Estimated by a model fitted to DFT

ML-estimated hybrid DFT (HSE06) run on polar orthorhombic hafnia (space group Pca2₁), defect pair of tungsten on the hafnium site and tungsten on the hafnium site finished: pair binding energy ((W_Hf-W_Hf) (q = -1) from W_Hf (q = -1) + W_Hf (q = 0), energy cost of separating the pair) = 0.34 eV
ML-estimated hybrid DFT (HSE06) run on GaN (gallium(III) nitride), defect pair of silver on the gallium site and a beryllium interstitial defect finished: pair binding energy (Fermi level at the valence band maximum, energy cost of separating the pair) = 0.8 eV
surrogate hybrid DFT (HSE06) run on HfZrO4 (space group Pc), Sc on Hf's site next to Te on O's site, an ordered alloy finished: pair binding energy ((Sc_Hf-Te_O) (q = +5) from Sc_Hf (q = -1) + Te_O (q = +6), energy cost of separating the pair) = 1.91 eV
estimated hybrid DFT (HSE06) run on monoclinic InGaZnO₄ (IGZO) (space group P2/m), defect pair of calcium on the zinc site and rhenium on the zinc site, ordered arrangement of the alloy atoms finished: pair binding energy (Fermi level at the valence band maximum, energy cost of separating the pair) = -0.07 eV